None of the values below was calculated or measured; each is a machine-learned estimate of what the named method would yield. Some random noise has been added.

Entry for Sc at an interstitial site at the Rh2Si/Si(110) interface (remark: an idealized interface): ML-predicted r2SCAN dopant segregation energy (best interface site relative to the semiconductor interior, negative if the interface is preferred) = about -3.61 eV.
Question: For the Al(111)/TaB(111) (CrB structure) interface after the addition of F at 0.42 monolayer coverage (remark: not checked against measurements), what is the work of adhesion (energy per area to part the interface into relaxed surfaces, leaving the impurity where the energy is lower) in ML-predicted r2SCAN? Answer: 2.1 J/m2.
The interface segregation energy obtained with ML-predicted r2SCAN for NbGe2 on Ge(110) with a substitutional S atom at the interface (remark: an idealized interface) is about -2.92 eV.
The ML-predicted r2SCAN functional places the energy of segregation (dopant at the optimal interface site minus dopant in the semiconductor) for the Cr3Si/Si(001) interface with one O atom in an interstitial position (remark: an idealized interface) at 0.1 eV.
Checked the ML-predicted r2SCAN relaxed film-substrate work of separation for W2C(111) (ζ-Fe2N structure) coated with Au(111), with an amount of Cl equivalent to 0.92 ML at the boundary (remark: not checked against measurements) and got 0.2 J/m2.
Checked the ML-predicted r2SCAN separation energy per unit area (after relaxation, impurity kept on the side that minimizes the energy) for Al(111) bonded to VB(101) (CrB structure) with Al impurities at 2.2e14 cm⁻² in between (remark: not checked against measurements) and got about 2.8 J/m2.
[ML-predicted r2SCAN] The segregation energy per atom (most stable interface position minus a position inside the semiconductor) for the Sc5Si3 (Mn5Si3 type)/Si(111) interface with an extra Hf atom between lattice sites (remark: an idealized interface) is -2.40 eV.
Q: What is the ML-predicted HSE06 neutral complex binding energy for vanadium at an interstitial site and a single Re atom replacing Ge side by side in SiGe (F-43m)? A: 2.0 eV.
The ML-predicted HSE06 number for the defect-pair binding energy of crystalline InGaZnO4, with Ga and Zn ordered in rows with the S-on-O substitution sitting right next to Zr at a site normally held by Ga (remark: all defects neutral) is -0.3 eV.
Using ML-predicted r2SCAN, we find that the best-site segregation energy for the H_i defect at the buried interface of Ta2Si-covered Si(001) (remark: an idealized interface) is -1.29 eV.
For the impurity-modified work of separation of a film of Pb(001) on Ta-ended aluminium diboride-type TaB2(0001) with O at a dose of 9.1e14 cm^-2 at the interface (remark: this method has passed no lab check, and failed one on pairs that react), ML-predicted r2SCAN+rVV10 yields 0.9 J/m².
